Calculated results with some random noise added

approximate DFT-r2SCAN run on ordered zinc-blende SiGe, bromine hopping between interstitial positions, singly positive (remark: At the highest saddle the closed shell isn't the lowest electronic state) finished: E_mig for 3D diffusion = 1.64 eV
approximate DFT-r2SCAN run on rutile GeO₂, fluorine hopping between interstitial positions, singly negative finished: E_m along [0 0 1] = 0.69 eV